Estimated by a model fitted to DFT

crystal & method & remark & result \\
\hline
Ru (10$\bar{1}$1) [P6$_3$/mmc]/HfSi$_2$ (010) [Cmcm] & ML-r2SCAN+rVV10 & - & work of separation per unit area 5.44 J/m2 \\
Ti$_2$AlC (0001) [P6$_3$/mmc]/Cu$_3$Au (100) [Pm$\bar{3}$m] & ML-r2SCAN+rVV10 & - & work of separation per unit area 4.38 J/m2 \\
PrCd (100) [Pm$\bar{3}$m]/SrAgP (10$\bar{1}$0) [P6$_3$/mmc] & ML-r2SCAN+rVV10 & this method failed a lab check: work of separation & work of separation per unit area 1.54 J/m2 \\
NbSb$_2$ (20$\bar{1}$) [C2/m]/NiMnSb (100) [F$\bar{4}$3m] & ML-r2SCAN+rVV10 & - & work of separation per unit area 2.16 J/m2 \\
P4/nmm AcOBr(001) on P42/mnm GeO2(100) & ML-r2SCAN+rVV10 & - & work of separation per unit area 0.62 J/m2 \\
SrCN$_2$ (01$\bar{1}$2) [R$\bar{3}$m]/CdGeAs$_2$ (100) [I$\bar{4}$2d] & ML-r2SCAN+rVV10 & - & work of separation per unit area 0.59 J/m2 \\
Pm-3m Cu3Au(100) on I4/mmm Dy2O2Te(102) & ML-r2SCAN+rVV10 & this method failed a lab check: work of separation & work of separation per unit area 1.36 J/m2 \\
ErSb (100) [Fm$\bar{3}$m]/SiO$_2$ (001) [I$\bar{4}$2d] & ML-r2SCAN+rVV10 & this method failed a lab check: work of separation & work of separation per unit area 1.52 J/m2 \\
Pnma Ni2Si(001) on I4/mmm TiAl3(112) & ML-r2SCAN+rVV10 & - & work of separation per unit area 3.63 J/m2 \\
Pnma ZrGe(110) on Fm-3m Ar(100) & ML-r2SCAN+rVV10 & this method failed a lab check: work of separation & work of separation per unit area 0.14 J/m2 \\
Ti (0001) [P6$_3$/mmc]/Pd$_3$S (111) [Cmcm] & ML-r2SCAN+rVV10 & - & work of separation per unit area 4.63 J/m2 \\
PdCu$_3$ (111) [Pm$\bar{3}$m]/Au (111) [Fm$\bar{3}$m] & ML-r2SCAN+rVV10 & - & work of separation per unit area 2.84 J/m2 \\
Bi$_2$Al$_4$O$_9$ (010) [Pbam]/YNiSb (110) [F$\bar{4}$3m] & ML-r2SCAN+rVV10 & - & work of separation per unit area 0.87 J/m2 \\
InSb (100) [F$\bar{4}$3m]/Ge (100) [Fd$\bar{3}$m] & ML-r2SCAN+rVV10 & - & work of separation per unit area 1.25 J/m2 \\
Pnma Cr3C(011) on Ia-3 Gd2O3(110) & ML-r2SCAN+rVV10 & this method failed a lab check: work of separation & work of separation per unit area 2.92 J/m2 \\
Sc$_3$InN (110) [Pm$\bar{3}$m]/TaB (001) [Cmcm] & ML-r2SCAN+rVV10 & - & work of separation per unit area 2.97 J/m2 \\
Pt$_2$B (0001) [P6$_3$/mmc]/NdSb (100) [Fm$\bar{3}$m] & ML-r2SCAN+rVV10 & - & work of separation per unit area 2.37 J/m2 \\
CuS$_2$ (110) [Pa$\bar{3}$]/BaSnO$_3$ (110) [Pm$\bar{3}$m] & ML-r2SCAN+rVV10 & this method failed a lab check: work of separation & work of separation per unit area 1.44 J/m2 \\
TbMg (110) [Pm$\bar{3}$m]/Co (110) [Fm$\bar{3}$m] & ML-r2SCAN+rVV10 & - & work of separation per unit area 3.23 J/m2 \\
Cu (001)/Li$_2$SiO$_3$ (100) & ML-r2SCAN+rVV10 & this method failed a lab check: a work of adhesion's change between two substrates & interface separation energy 0.52 J/m2 \\
K (110)/Y$_2$Si$_2$O$_7$ (110) & ML-r2SCAN+rVV10 & this method failed a lab check: a work of adhesion's change between two substrates & interface separation energy 0.53 J/m2 \\
PtCoO$_2$ (01$\bar{1}$2) [R$\bar{3}$m]/Pd$_3$S (111) [Cmcm] & ML-r2SCAN+rVV10 & - & work of separation per unit area 1.97 J/m2 \\
TiAlN$_2$ (001) [P4/mmm] [rock salt (100)]/TmMg (100) [Pm$\bar{3}$m] & ML-r2SCAN+rVV10 & - & work of separation per unit area 2.29 J/m2 \\
Ti (0001)/LaPO$_4$ (001) & ML-r2SCAN+rVV10 & this method failed a lab check: a work of adhesion's change between two substrates & interface separation energy 1.51 J/m2 \\